Machine-learning estimates, not calculations

cubic LaPb3 (110)/cubic LaNi2 (110) interface by estimated r²SCAN+rVV10 => separation work 2.2 J m-2
P4/mmm NbIr(101) on P63/mmc Ru(0001) by estimated r²SCAN+rVV10 => separation work 5.1 J m-2
monoclinic HfS3 (001)/tetragonal AlInP2 (100) [zincblende (110)] interface by estimated r²SCAN+rVV10 => separation work 0.3 J m-2
cubic MgSe (100)/tetragonal Cu2CdSiTe4 (001) interface by estimated r²SCAN+rVV10 => separation work 0.4 J m-2
Pt3Sn (111) on YOF (0001) (rhombohedral oxyfluoride type) by estimated r²SCAN+rVV10 (remark: this method failed a lab check: a work of adhesion's change between two substrates) => ideal work of separation (W_sep) 0.5 J m-2
I-42d AgInS2(101) on F-43m TiNiSn(110) by estimated r²SCAN+rVV10 => separation work 1.9 J m-2
monoclinic Ta6S (100)/orthorhombic W2C (010) interface by estimated r²SCAN+rVV10 => separation work 5.3 J m-2
I-42m Ag2BaGeS4(110) on C2/m As2Te3(100) by estimated r²SCAN+rVV10 => separation work 0.4 J m-2
cubic V3Sn (110)/cubic BaSnO3 (100) interface by estimated r²SCAN+rVV10 (remark: this method failed a lab check: work of separation) => separation work 4 J m-2
Ag(001) on Al2O3(11−20) (corundum structure) by estimated r²SCAN+rVV10 (remark: this method failed a lab check: a work of adhesion's change between two substrates) => ideal work of separation (W_sep) 0.9 J m-2
hexagonal ScTe (10-10)/tetragonal CuAu (110) interface by estimated r²SCAN+rVV10 => separation work 1.1 J m-2
tetragonal Hf2Si (101)/rhombohedral Ti5Al2C3 (0001) interface by estimated r²SCAN+rVV10 => separation work 3.7 J m-2